Values estimated by a neural network for known or invented materials

Ca3AsN (100) [Pnma]/MgBr2 (0001) [P-3m1] interface by ML-r2SCAN+rVV10 with HSE06 band edges -> valence offset (film less substrate) 5.34 eV